Rough figures, taken from calculations and perturbed at random

approximate DFT-HSE06 gives the C-Ti pair (C_O–Ti_Hf) in monoclinic HfO2 (remark: some electrons of C_O–Ti_Hf(-3) may be the host's own) a binding energy E_b (positive means attraction) for C_O²⁻ + Ti_Hf⁻ → (C_O-Ti_Hf)³⁻ of -0.58 eV. approximate DFT-HSE06 predicts that the C-Mg pair (C_O–Mg_Hf) in monoclinic hafnium zirconium oxide (HfZrO4) (Pc) (ordered alloy phase) has a trap level E_t − E_v (2−/4−) of 3.01 eV. approximate DFT-r2SCAN predicts that P diffusing interstitially in θ-Al2O3 (C2/m) (charge state -1) (remark: The lowest form's or the saddle's largest moves, in the smaller cell and then in HSE06, add up to over 0.8 Å, so HSE06's value is less sure) has a migration barrier along [0 1 0] of 0.52 eV. approximate DFT-HSE06 gives a Si-on-C antisite defect (Si_C) in 4H-SiC (P63mc) a trap depth E_c − E_t (+/0) of 3.07 eV.